# ML estimates for known or invented materials (not calculations)

- NiAl(110) coating on Ti-terminated Ti5Si3(0001): ML-r²SCAN+rVV10 (remark: this method failed a lab check) work of separation 2.99 J/m²
- Ru in R-3m, dilute In solute: ML-r²SCAN+rVV10 heat of solution from its element 0.95 eV